Estimates, from a fitted model

Columns: ML-estimated bulk modulus K [GPa]; ML-estimated enthalpy of formation [eV/atom]; ML-estimated atomic volume [Å³]; ML-estimated melting point [kelvins]
TiNb12 | 170 -0.03 18.01 2400
KSb0.7854Si1.0846 | 26 -0.29 30.6 980
CuSbSO | 69 -0.74 16.29 980
Nd0.56Sr0.44MnO3 | 160 -2.78 11.42 2000
RbMg2TaAl4O11 | 100 -3.22 13.11 1900
MnV2Sn2S3 | 79 -0.77 18.48 1300
Ba2YNi0.4Cu2.6Se6.85 | 47 -1.26 24.5 1300
chromium sulfide chloride | 20 -1.16 20.0 1100
EuZn2.74Ga0.26 | 51 -0.35 20.9 990
SrFePF | 76 -2.08 16.97 1500
Ba0.92Ni4Sb11.09Si0.91 | 80 -0.29 23.0 1100
CaP | 58 -1.23 24.3 1700
HfNbZrMo | 130 -0.11 19.62 1900
Pd4Si5 | 150 -0.46 14.96 1200
Cs2LiY2F9 | 35 -3.85 17.17 1000
Tb3MgC | 64 -0.35 24.5 1500
LiLaSe2 (R-3m) | 42 -1.95 25.4 1600
Ca0.97Zr0.5148Ti0.0052Si1.5O5 | 130 -3.40 12.56 1900
Zn3Cd3In2Au6 | 90 -0.24 18.29 790
Ce2SF4 | 90 -3.99 15.84 1800
Bi4FeGd6 | 57 -0.83 28.0 1600
Pt0.4Ni0.6PdSb (P-62m) | 150 -0.43 16.25 1200
SnGeS4 | 19 -0.46 25.4 1000
AlC2 | 130 0.19 10.69 1700